Crystal & Symmetry & System & Method & Remark & Result \\
\hline
Y4Sc5ZnGa5Ru3 & Immm & - & ML-r²SCAN & - & B0 91 GPa \\
Hf & P63/mmc & dilute Sb solute & ML-r²SCAN & - & enthalpy of solution from the pure element -0.9 eV \\
RuBe6 & Pmc21 & - & ML-r²SCAN & - & shear modulus μ 146 GPa \\
Li2Co23O24 & P2/m & - & ML-r2SCAN+U & - & ΔHf -1.3 eV/atom \\
VAu2/InGaP2 (001) interface & - & - & ML-r2SCAN with HSE06 band edges & this method failed a lab check & n-type Schottky barrier 0.9 eV \\
BaBrTaO6 & P2 & - & ML-r²SCAN & without LO-TO splitting & top zone-centre optical mode 851 cm⁻¹ \\
amorphous Y56C22N14H8 (density 2.817 g/cm³) & - & - & ML-r2SCAN+rVV10 & a learned potential made the glass & Young's modulus (Y) 112 GPa \\
2L-GeS & - & - & ML-r2SCAN+rVV10 & this method failed a lab check & ideal work of separation 0.46 J/m^2 \\
Tl2GeTe4 & Pnma & - & ML-r2SCAN+rVV10 & - & ΔHf -0.2 eV/atom \\
kesterite-type copper magnesium tin selenide & - & magnesium antisite on the copper site & ML-r2SCAN with HSE06 band edges & further charges may be stable & (+/0) level relative to the valence band maximum 1.0 eV \\
C24H32N8O6S2 & P-1 & - & ML-HSE06 & - & estimated band gap Eg 3.8 eV \\
interface of PbHfxTi1−xO3 (x = 0.25) with KTaO3, strained to NdScO3 (001) & - & - & an ML model of a dielectric-dependent hybrid + SOC & this method failed a lab check & ΔEc (KTaO3 relative to PbHf0.25Ti0.75O3) 0.3 eV \\